Estimates, from a fitted model

For each compound: ML-estimated enthalpy of formation from the elements [eV/atom]; ML-estimated incompressibility [GPa]; ML-estimated Debye temperature Θ_D [K]
cobalt carbide Co3C2 is 0.12, 248, 529
barium nitride Ba3N2 is -0.67, 36.7, 164
YV2 intermetallic is 0.04, 88, 225
Ba3La2NiWO10 is -2.99, 118, 356
BiSeCl is -0.67, 30.0, 149
cerium neodymium ruthenium oxide Ce2NdRuO6 is -3.12, 147, 366
Zn4Au3 intermetallic is -0.24, 118, 212
O0.24Mn2.76N1.95 is -0.55, 143, 533
SbHO3 (space group R-3) is -1.44, 69, 418
Lu3AsIr2O10 is -2.46, 181, 346
TaZr3 is -0.05, 100, 170
calcium thulium silver nitride Ca2TmAgN6 is -0.61, 89, 378
RbS3 is -0.63, 13.3, 179
RbCuSe2 (space group I-42d) is -0.66, 21.7, 171
LuHSO5 is -2.31, 76, 370
HfN1.197Tl0.133 is -1.72, 208, 384
ZrTl is -0.28, 95, 248
sodium samarium fluoride NaSmF4 is -3.99, 70, 359
Ru2TiGa intermetallic is -0.66, 234, 436
SrH4WO6 is -1.86, 40.3, 304
Dy6Al2CoMo6O25 is -2.91, 162, 474
DyInNi intermetallic is -0.55, 89, 247
LuTaSe2.4O1.6 is -2.16, 73, 222
S5F4 is -0.90, 8.5, 168
manganese tantalum nitride Mn2.7Ta0.3N1.95 is -0.53, 164, 494
CoSbBr5 is -0.63, 11.8, 128
Fe1.091Al1.431B0.477O4 is -2.73, 182, 673
NdSeBrO3 is -2.21, 47.7, 249
LiMn intermetallic is -0.01, 36.6, 327
TbMo6Se8 is -0.80, 80, 258
ytterbium hydride YbH3 is -0.51, 56, 347
Al12Fe intermetallic (space group Im-3) is -0.11, 87, 515